Estimated by a model fitted to DFT

Calculations on a cubic BeS (110)/cubic OsSi (110) junction with ML-predicted r2SCAN+rVV10 yield an ideal work of separation of 1.6 J/m2. Calculations on a fcc Pt (110)/half-Heusler LiZnP (110) junction with ML-predicted r2SCAN+rVV10 (remark: this method failed a lab check: work of separation) yield an ideal work of separation of 3.2 J/m2. With ML-predicted r2SCAN+rVV10, we obtain for P63/mmc Ti3SiC2(0001) on I4/mmm Pt2Si(100) an ideal work of separation of 4.7 J/m2. Calculations on a cubic ZrRu (100)/orthorhombic TiSi (210) junction with ML-predicted r2SCAN+rVV10 yield an ideal work of separation of 4.1 J/m2. Calculations on P4/mbm Mo3B2(201) on Pnma LaLuO3(001) with ML-predicted r2SCAN+rVV10 (remark: this method failed a lab check: work of separation) yield an ideal work of separation of 2.2 J/m2. With ML-predicted r2SCAN+rVV10, we obtain for Ni (001) on a Ti-terminated TiB₂ (0001) (aluminium diboride structure) substrate (remark: this method has passed no lab check, and failed one on pairs that react) an ideal work of separation of 5.9 J/m2. With ML-predicted r2SCAN+rVV10, we obtain for a Chevrel-phase Mo₃Te₄ (101̄1)/TiO₂ (110) [P4₂/mnm] junction (remark: this method failed a lab check: work of separation) an ideal work of separation of 0.3 J/m2. Calculations on Pt (111) on a B-terminated ScB₂ (0001) (aluminium diboride structure) substrate with ML-predicted r2SCAN+rVV10 (remark: this method has passed no lab check, and failed one on pairs that react) yield an ideal work of separation of 4.8 J/m2. With ML-predicted r2SCAN+rVV10, we obtain for a β-CdUO₄ (010)/rhombohedral MgAl₂Se₄ (0001) junction an ideal work of separation of 0.3 J/m2. Calculations on a tetragonal FePt (001)/AlB2-type YbSi₂ (112̄0) junction with ML-predicted r2SCAN+rVV10 yield an ideal work of separation of 3.5 J/m2. Calculations on P63mc MoN(11-20) on P3121 GeO2(10-10) with ML-predicted r2SCAN+rVV10 (remark: this method failed a lab check: work of separation) yield an ideal work of separation of 3.3 J/m2. With ML-predicted r2SCAN+rVV10, we obtain for a tetragonal V₅Si₃ (110)/orthorhombic InI (001) junction (remark: this method failed a lab check: work of separation) an ideal work of separation of 1.6 J/m2. Calculations on P63/mmc BaAgP(0001) on Fm-3m Li3Sb(111) with ML-predicted r2SCAN+rVV10 yield an ideal work of separation of 1.1 J/m2. With ML-predicted r2SCAN+rVV10, we obtain for an orthorhombic ZrTe₅ (010)/wurtz-stannite Cu₂HgSiSe₄ (010) junction (remark: this method failed a lab check: work of separation) an ideal work of separation of 0.3 J/m2. With ML-predicted r2SCAN+rVV10, we obtain for Pm-3m ScAl3(111) on Pmmn CrSBr(001) (remark: this method failed a lab check: work of separation) an ideal work of separation of 0.3 J/m2. Calculations on an orthorhombic Co₂Si (001)/cubic MnS (100) junction with ML-predicted r2SCAN+rVV10 (remark: this method failed a lab check: work of separation) yield an ideal work of separation of 1.6 J/m2.